Machine-learning estimates, not calculations

Within surrogate hybrid DFT (HSE06), Hf-site Be next to Hf-site Sr in ordered Hf0.5Zr0.5O2 [Pc, #7] (modeled as an ordered alloy) is found to have a pairing energy ((Be(Hf)–Sr(Hf))[−1] from Be(Hf)[−1] + Sr(Hf)[0], positive if bound) of 1.87 eV.
Ga-site Al next to Ga-site C in CuAu-I ordered In0.5Ga0.5As [P-4m2, #115] (modeled as an ordered alloy) was studied in estimated hybrid DFT (HSE06), where its pairing energy ((Al(Ga)–C(Ga))[+1] from Al(Ga)[0] + C(Ga)[+1], positive if bound) equals 0.01 eV.
Within surrogate hybrid DFT (HSE06), C-site F next to the Si self-interstitial in 4H-SiC is found to have a pairing energy ((F(C)–Si(i))[+1] from F(C)[+1] + Si(i)[0], positive if bound) of 4.01 eV.
Within estimated hybrid DFT (HSE06), Zn-site Hf next to In-site Na in InGaZnO4 [P2/m, #10] (modeled as an ordered alloy) is found to have a pairing energy (neutral defects, positive if bound) of 5.85 eV.